Estimated by a model fitted to DFT

Pt(111) on Si-ended Mo3Si(110) (A15 structure) was studied in ML-predicted r2SCAN+rVV10 (remark: this method has passed no lab check, and failed one on pairs that react), where its work of interfacial separation per unit area equals 4.6 J/m2.
I4/mcm Ba3SiO5(110) on R-3c LaAlO3(01-12) was studied in ML-predicted r2SCAN+rVV10, where its interface separation energy equals 1.8 J/m2.
a monoclinic HfO2(111)/BiOBr(001) stack was studied in ML-predicted r2SCAN+rVV10, where its interface separation energy equals 0.3 J/m2.
a Co2Si(001)/NbP(001) stack was studied in ML-predicted r2SCAN+rVV10, where its interface separation energy equals 4.1 J/m2.
Within ML-predicted r2SCAN+rVV10, Fm-3m Cu(100) on R-3 CaPtF6(12-32) (remark: this method failed a lab check: work of separation) is found to have an interface separation energy of 0.9 J/m2.
Within ML-predicted r2SCAN+rVV10, a Ti(0001)/HfMo2(100) stack is found to have an interface separation energy of 5.1 J/m2.
a Ta3B2(110)/Na(110) stack was studied in ML-predicted r2SCAN+rVV10, where its interface separation energy equals 1.6 J/m2.
Im-3m Na(100) on I4/mmm TiH2(101) was studied in ML-predicted r2SCAN+rVV10, where its interface separation energy equals 0.7 J/m2.
Within ML-predicted r2SCAN+rVV10, P42/mnm TiO2(100) on P4/nmm BiOF(001) is found to have an interface separation energy of 0.4 J/m2.
Cmc21 WP2(111) on Fm-3m Rh(100) was studied in ML-predicted r2SCAN+rVV10, where its interface separation energy equals 4.1 J/m2.
Within ML-predicted r2SCAN+rVV10, an AgAlSe2(101)/AcOCl(001) stack is found to have an interface separation energy of 0.4 J/m2.
Within ML-predicted r2SCAN+rVV10, a ZnSe(110)/ZnF2(110) stack is found to have an interface separation energy of 0.3 J/m2.
Within ML-predicted r2SCAN+rVV10, P63mc ZnS(10-10) [4H polytype] on P-3m1 SnS2(0001) is found to have an interface separation energy of 0.3 J/m2.
Within ML-predicted r2SCAN+rVV10, a Cd(0001)/Bi2O2Te(112) stack (remark: this method failed a lab check: work of separation) is found to have an interface separation energy of 0.7 J/m2.
Within ML-predicted r2SCAN+rVV10, a KBiS2(10-14)/ScNiSb(110) stack is found to have an interface separation energy of 1.1 J/m2.
the LaB6(111)–Ru(0001) interface was studied in ML-predicted r2SCAN+rVV10 (remark: this method has passed no lab check, and failed one on pairs that react), where its work of interfacial separation per unit area equals 3.2 J/m2.
Within ML-predicted r2SCAN+rVV10, an AlP(100)/Cu3VS4(100) stack is found to have an interface separation energy of 1.2 J/m2.
Within ML-predicted r2SCAN+rVV10, a NiTe2(0001)/ZrH2(101) stack is found to have an interface separation energy of 1.2 J/m2.
Within ML-predicted r2SCAN+rVV10, a SrPd2(100)/CaCl2(010) stack (remark: this method failed a lab check: work of separation) is found to have an interface separation energy of 0.6 J/m2.
Within ML-predicted r2SCAN+rVV10, P4/mbm Nb3Si2(100) on P42/mnm MoO2(100) is found to have an interface separation energy of 2.5 J/m2.
Within ML-predicted r2SCAN+rVV10, Pnma PtSi(101) on P63/mmc Mo2GaC(10-10) is found to have an interface separation energy of 1.9 J/m2.
Within ML-predicted r2SCAN+rVV10, Pm-3m AuZn(111) on Fd-3m YIr2(111) is found to have an interface separation energy of 3.4 J/m2.
Pm-3m HfRu(100) on Pbca HfO2(010) was studied in ML-predicted r2SCAN+rVV10 (remark: this method failed a lab check: work of separation), where its interface separation energy equals 3.2 J/m2.
Within ML-predicted r2SCAN+rVV10, an Ir(110)/Zn3Mo2O9(001) stack (remark: this method failed a lab check: work of separation) is found to have an interface separation energy of 1.6 J/m2.